Source of all values: a machine-learned model estimating the named method's output, not calculations or measurements. Some random noise has been added.

We consider the Nb(110)-on-NbO(110) interface carrying 0.38 ML of O (remark: not checked against measurements), for which the estimated r²SCAN relaxed work of separation (cost per unit area of detaching the film, with the impurity on the more favourable face) is 2.7 J m-2.
The relaxed work of separation (impurity left on the energetically preferred surface) that estimated r2SCAN+rVV10 assigns to Cu(001) on Al-ended V2AlC(0001) with an amount of Mg equivalent to 0.38 ML where the two meet (remark: this method has passed no lab check, and failed one on pairs that react) is 2.2 J m-2.
For Ag(001) on polar orthorhombic hafnia-structured HfO2(210) with Al impurities at 7.0e14 cm⁻² between them (remark: this method failed a lab check: a work of adhesion's change between two substrates), we find the estimated r2SCAN+rVV10 work of adhesion (energy per area to part the interface into relaxed surfaces, leaving the impurity where the energy is lower) to be 2.1 J m-2.
The estimated r2SCAN+rVV10 number for the relaxed adhesion energy (work per area to split the interface, minimized over which surface keeps the impurity) of Nb(110) bonded to MgO(001) with B at a coverage of 0.67 ML in between (remark: this method failed a lab check: a work of adhesion's change between two substrates) is 1.11 J m-2.
As for the Ag(001)/quartz-structured SiO2(0001) interface with C at an areal density of 11.7 nm^-2 (remark: not checked against measurements), the interfacial work of separation with estimated r²SCAN comes out at 0.2 J m-2.
Property: work of separation after relaxation; system: an interface holding an amount of F equivalent to 0.86 ML between In(101) and tetragonal zirconia-structured ZrO2(001) (remark: this method failed a lab check: a work of adhesion's change between two substrates); estimated r2SCAN+rVV10 value: about 1.39 J m-2.
As for an overlayer of CuAu(101) on TaB(111) with 7.4e14 atoms/cm² of Zr at the buried interface (remark: not checked against measurements), the relaxed adhesion energy (work per area to split the interface, minimized over which surface keeps the impurity) with estimated r²SCAN comes out at 3.0 J m-2.
With exchange and correlation described by estimated r2SCAN+rVV10, the relaxed work of separation for an interface holding 2.4e14 atoms/cm² of F between Cu(111) and LiNbO3(11-20) (remark: this method failed a lab check: a work of adhesion's change between two substrates) is 1.1 J m-2.
Going by estimated r2SCAN+rVV10, the film-substrate work of separation (including relaxation, with the impurity remaining on the surface where it is more stable) for an interface holding 0.50 ML of S between Re(0001) and Pb-ended PbTiO3(100) (remark: this method failed a lab check: a work of adhesion's change between two substrates) should be 0.52 J m-2.
System: an overlayer of Sb(0001) on NiSi(111) with H at a dose of 8.8e14 cm^-2 at the buried interface (remark: this method has passed no lab check, and failed one on pairs that react); functional: estimated r2SCAN+rVV10; work of adhesion (energy per area to part the interface into relaxed surfaces, leaving the impurity where the energy is lower): 0.7 J m-2.
